Pd(001) coating on Ni2Si(100) (Co2Si structure) | ML-r²SCAN+rVV10 (remark: this method failed a lab check) | work of interfacial separation per unit area: 3.8 J m⁻²
hexagonal NdGa2(10-12) on cubic AlP(100) | ML-r²SCAN+rVV10 with HSE06 band edges (remark: this method failed a lab check; 4f levels left out) | n-type Schottky barrier height: 0.7 eV
Ge(110) with a TaV2 overlayer | ML-r²SCAN with HSE06 band edges (remark: this method failed a lab check) | n-type Schottky barrier height: 0.6 eV
BaSe (barium selenide) (space group Pm-3m, #221), (111) surface plane, from the bulk band edges | ML-HSE06 | ionization potential (IP): 4.3 eV
hexagonal BN(0001)/tetragonal AgInS2(110) stack | ML-r²SCAN+rVV10 with HSE06 band edges | hole barrier from BN into AgInS2: -0.5 eV
Sr2CaBi2 (space group Cmc21), interstitial Bi | ML-HSE06 (remark: further charges may be stable) | acceptor ionization energy (0/-): 0.7 eV
ZnCoGe2O6 (space group P-1), (010) surface | ML-r²SCAN+U | ionization potential (IP): 6.3 eV
Ba2TiSe4 (space group P21/m, #11), (010) surface plane, from the bulk band edges | ML-r²SCAN+rVV10 | ionization potential (IP): 5.9 eV
Zr10NiPt2W2 (space group I4/mmm, #139), (111) surface plane | an ML model of the study of adsorption in HSE06 (starting from r²SCAN's structures) | energy of hydrogen adsorption with the Heyd–Scuseria–Ernzerhof (HSE06) functional: -1.2 eV
La4Ru2Cu (space group Cm, #8) | ML-r2SCAN | unscreened plasma frequency: 2.1 eV
amorphous Te0.42Ga0.18Se0.18Ge0.12Sb0.1 | ML-r²SCAN+D3 (remark: a learned potential made the glass) | estimated E_g excluding tail states: 1.2 eV
orthorhombic Ca2SnO4(010)/monoclinic Ba3As14(010) stack, fit 2 | ML-r²SCAN+rVV10 with HSE06 band edges | hole barrier from Ca2SnO4 into Ba3As14: -2.4 eV
Hg3NpO4(OH)2·3H2O (space group C2/c, #15) | ML-r²SCAN and HSE06 | static dielectric constant κ: 8
Ti(10-11) contact to 1L HfS2 | ML-r²SCAN+rVV10 | unrelaxed work of separation W_sep: 3.3 J m⁻²
amorphous Si0.52B0.35La0.13O1.76 | ML-r²SCAN with HSE06's shift (remark: a learned potential made the glass; this method failed a lab check) | estimated E_g (Tauc): 6.7 eV
N in Pd at 450 K | ML-r2SCAN | ΔG_seg at grain boundaries: -0.4 eV
GaAs0.875P0.125/Al0.25Ga0.75As0.25P0.75 heterojunction (substrate: Al0.1875Ga0.8125As(001)) | ML-HSE06 with spin–orbit coupling (remark: this method failed a lab check) | electron barrier from GaAs0.875P0.125 into Al0.25Ga0.75As0.25P0.75: 0.0 eV
Y5In2Si (space group Pbam, #55), (110) surface plane | ML-r2SCAN | electron work function: 3.3 eV
BeFe2Br8 (space group C2/m, #12) | ML-r²SCAN+U+rVV10 | effective mass (holes): 4 m₀
Zr5Ga2Sn3 (space group R-3m, #166), Ga_Zr–Zr_Ga double antisite, charge: 0 | ML-r2SCAN | formation energy of a close antisite pair: 2.2 eV
Zr6NbN8 (space group Cmmm, #65) | ML-r2SCAN | ΔE_f: -1.8 eV per atom
NaTa0.25Sb0.75O3/Sr0.5Pb0.5TiO3 heterojunction (substrate: GdScO3(001)) | an ML model of a dielectric-dependent hybrid with spin–orbit coupling (remark: this method failed a lab check) | electron barrier from NaTa0.25Sb0.75O3 into Sr0.5Pb0.5TiO3: 0.4 eV
Ba3InUS6 (space group R-3c, #167) | ML-HSE06 | estimated VBM–CBM gap: 2.0 eV
CaV deposited on amorphous ZrO2 | ML-r2SCAN (remark: a learned potential made the glass) | unrelaxed work of separation: 3.4 J m⁻²